Estimated by a model fitted to DFT

| Compound | Theory | Remark | Work of separation [J m⁻²] |
|---|---|---|---|
| Cu3Au (111) (Pm-3m)/W (111) (Im-3m) stack | estimated r²SCAN+rVV10 | - | 3.8 |
| Mo2C (010) (Pbcn)/CaMg2Sb2 (0001) (P-3m1) stack | estimated r²SCAN+rVV10 | this method failed a lab check: work of separation | 2.1 |
| LaGa2 (0001) (P6/mmm)/ZnAs (001) (Pbca) stack | estimated r²SCAN+rVV10 | this method failed a lab check: work of separation | 1.9 |
| Fm-3m Pt(111) on Pna21 CdP2(010) | estimated r²SCAN+rVV10 | this method failed a lab check: work of separation | 2.5 |
| P63/mmc PtSn(10-11) on Fm-3m TiN(100) | estimated r²SCAN+rVV10 | - | 2 |
| ScSe (100) (Fm-3m)/Gd2BiO2 (001) (I4/mmm) stack | estimated r²SCAN+rVV10 | - | 1.7 |
| I41/a CaMoO4(101) on P63/mmc LiO(0001) | estimated r²SCAN+rVV10 | - | 1.2 |
| Mg (0001) on top of NaCl (110) (rock salt type) | estimated r²SCAN+rVV10 | this method failed a lab check: a work of adhesion's change between two substrates | 0.3 |
| P4/mmm NbRu(101) on F-43m BP(100) | estimated r²SCAN+rVV10 | this method failed a lab check: work of separation | 4.2 |
| NaYS2 (10-14) (R-3m)/InP (110) (F-43m) stack | estimated r²SCAN+rVV10 | - | 0.7 |
| I4/mcm Ta5Si3(110) on Pm-3m LaPb3(110) | estimated r²SCAN+rVV10 | - | 2.4 |
| In (001) (I4/mmm)/NaH (100) (Fm-3m) stack | estimated r²SCAN+rVV10 | this method failed a lab check: work of separation | 0.4 |